CuTb2O4 (space group No. 139) was studied in ML-HSE06, on the structure from r2SCAN+U, of the electrons alone, at long wavelengths, where its optical refractive index equals 2.15. Ga3O3(PO4) (space group R3m) was studied in ML-HSE06, where its optical refractive index equals 1.76. La2Sn3Te6 (space group R-3m) was studied in ML-r2SCAN and r2SCAN+rVV10, where its optical refractive index equals 3.90. Within ML-HSE06, MgAc<sub>2</sub>O<sub>4</sub> (space group I4/mmm, no. 139) is found to have an optical refractive index of 2.01. Within ML-PBEsol+U, In<sub>2</sub>V<sub>4</sub>Be<sub>6</sub>TeO<sub>22</sub> (space group Pc, no. 7) is found to have an optical refractive index of 2.06. ordered SrMg<sub>0.5</sub>Cd<sub>0.5</sub>O<sub>3</sub> (space group P-1, no. 2) was studied in ML-r2SCAN+U, where its optical refractive index equals 1.92. Within ML-r2SCAN and HSE06, Mn(AsF6)F (space group Imma) is found to have an optical refractive index of 1.392. Within ML-r2SCAN, YInBi2O6 (space group R-3m) is found to have an optical refractive index of 2.25. Within ML-HSE06, Rb2TlAu3Br12 (space group C2/c) is found to have an optical refractive index of 2.10. W<sub>2</sub>Mg<sub>3</sub>O<sub>9</sub> (space group C2/c, no. 15) was studied in ML-r2SCAN, where its optical refractive index equals 2.01. Within ML-r2SCAN+U and HSE06, MoFeCa<sub>4</sub>O<sub>8</sub> (space group C2/m, no. 12) is found to have an optical refractive index of 2.11. BiSnNbO6 (space group Cmcm) was studied in ML-HSE06, of the electrons alone, at long wavelengths, where its optical refractive index equals 2.25. Ca9Si2Ge4Te3 (space group Pnma) was studied in ML-r2SCAN, where its optical refractive index equals 3.36. Within ML-HSE06, BeMg<sub>2</sub>O<sub>3</sub> (space group Imm2, no. 44) is found to have an optical refractive index of 1.67. HfBaGd<sub>2</sub>O<sub>6</sub> (space group I4<sub>1</sub>/acd, no. 142) was studied in ML-HSE06, on the structure from r2SCAN, of the electrons alone, at long wavelengths, where its optical refractive index equals 1.99. BiLaCd<sub>3</sub>Te<sub>6</sub> (space group R-3c, no. 167) was studied in ML-r2SCAN and r2SCAN+rVV10, where its optical refractive index equals 3.42.